Estimated by a model fitted to DFT

We ran estimated r2SCAN+rVV10 on the L12 ThRh₃(100)/cubic LaS(100) interface and found that its interface separation energy is 3 J/m2.
We ran estimated r2SCAN+rVV10 on the TiSi₂(001) [Fddd]/hexagonal Ni₃N(0001) interface and found that its interface separation energy is 4.8 J/m2.
We ran estimated r2SCAN+rVV10 on a CuZn(110) coating on MgWO₄(010) (wolframite type) (remark: this method failed a lab check: a work of adhesion's change between two substrates) and found that its work of interfacial separation per unit area is 0.5 J/m2.
When the tetragonal TiH₂(101)/oP₁₀-CrB₄(001) interface is calculated with estimated r2SCAN+rVV10, the interface separation energy is 3.3 J/m2.
When the cubic V₃Si(100)/tetragonal Co₂B(101) interface is calculated with estimated r2SCAN+rVV10, the interface separation energy is 4.6 J/m2.
We ran estimated r2SCAN+rVV10 on the orthorhombic ScSi(111)/perovskite YScO₃(100) interface (remark: this method failed a lab check: work of separation) and found that its interface separation energy is 1.5 J/m2.
When R-3 CaSnF6(01-12) on R-3 CaPdF6(01-12) is calculated with estimated r2SCAN+rVV10, the interface separation energy is 0.9 J/m2.
When the hexagonal VB₂(10-11)/hexagonal HfB₂(10-11) interface is calculated with estimated r2SCAN+rVV10, the interface separation energy is 3.3 J/m2.